Predictions of a model fitted to DFT for real and hypothetical materials:

KFeHSe₂O₇ (No. 11)
functional: ML-r²SCAN+U
universal anisotropy factor AU: 1.2

Ca₃Ga₇Si₂ (No. 121)
functional: ML-r²SCAN
universal anisotropy factor AU: 0.6